compound, symmetry, system, theory, remark, result
Fe(110) on a WSi2(001) substrate, -, -, ML-r2SCAN+rVV10, this method failed a lab check, interfacial work of separation 4.29 J/m^2
amorphous B69Nb31 at 2.494 g/cm³, -, -, ML-r2SCAN+rVV10, a learned potential made the glass, energy of formation ΔEf -0.14 eV per atom
BAs(110) (F-43m)/BaSnF6(11-20) (R-3) heterostructure, -, -, ML-r2SCAN+rVV10 with HSE06 band edges, -, valence band offset of BAs with respect to BaSnF6 6.28 eV
Mo2GeC, "Cmcm, No. 63", -, ML-r²SCAN, without LO-TO splitting, highest Γ-point phonon frequency 669 cm⁻¹
Li4NaBi3O12, P63/m, -, ML-r²SCAN, -, hole eff. mass 5.8 m_0
Li4GeS4, "P-1, No. 2", "As interstitial defect, in the growth regime where the defect forms most readily", ML-r2SCAN with HSE06 band edges, further charges may be stable, defect formation energy with EF halfway between the VBM and CBM 2.36 eV
Pnma PtSi(100) on F-43m ZnSe(110), -, -, ML-r2SCAN+rVV10 with HSE06 band edges, this method failed a lab check, Schottky barrier to the conduction band 1.12 eV
"ZnSe/AlGaAs (87.5% Al) heterojunction, coherently strained to (110)-oriented In0.3125Ga0.6875P", -, -, ML-HSE06 with spin–orbit coupling, this method failed a lab check, conduction band offset of Al0.875Ga0.125As with respect to ZnSe 0.00 eV
NdLiS2, "R-3m, No. 166", -, ML-r²SCAN, without LO-TO splitting, highest Γ-point phonon frequency 303 cm⁻¹
BaAu2As4, Fddd, "(131) surface, from the bulk band edges", ML-HSE06, -, ionisation energy 4.43 eV
SnSiS4, "I-4, No. 82", -, ML-r2SCAN and r2SCAN+rVV10, -, high-frequency relative permittivity 5.20
VAg5S4F2, "Amm2, No. 38", -, ML-r²SCAN, -, E_f -0.74 eV per atom
Zn2OCl2, "R-3m, No. 166", -, ML-r2SCAN+rVV10, -, compression modulus 44.2 GPa
"InGaP (56.25% In)/AlGaAs (68.75% Al) heterojunction, coherently strained to (110)-oriented Si0.59375Ge0.40625", -, -, ML-HSE06 with spin–orbit coupling, this method failed a lab check, conduction band offset of Al0.6875Ga0.3125As with respect to In0.5625Ga0.4375P -0.01 eV
P6TaO12, R-3, -, ML-r²SCAN, -, Drude plasma energy ħΩ_p 0.93 eV
interface between Nb3Hf and a-SiO2, -, -, ML-r²SCAN, a learned potential made the glass; this method failed a lab check, effective work function 3.85 eV
C20H12Br2N2, "P-1, No. 2", -, ML-r2SCAN+rVV10, -, hole eff. mass 5.4 m_0
Y3RbF10(111) slab, "Fm-3m, No. 225", from the bulk band edges, ML-HSE06, -, ionisation energy 9.88 eV
EuSr2Se3, "P-3m1, No. 164", -, ML-r2SCAN+rVV10, -, Drude plasma energy ħΩ_p 0.51 eV
Fe2Pt3Ge3, Pbam, -, ML-r²SCAN, -, G 41.3 GPa
HfSc3C3N, R3m, -, ML-r²SCAN, -, Drude plasma energy ħΩ_p 4.30 eV
CaAs2N4, Cc, at 300 K, ML-r²SCAN, -, lattice thermal conductivity without isotope scattering 4.0 W/(m K)
Zn3Fr4F10(111) slab, "Cmce, No. 64", from the bulk band edges, ML-r²SCAN, -, ionisation energy 6.11 eV
"TmIn3(110) (Pm-3m) on Cu(100) (Fm-3m), lattice match 2", -, -, ML-r2SCAN+rVV10, this method failed a lab check, interfacial work of separation 2.45 J/m^2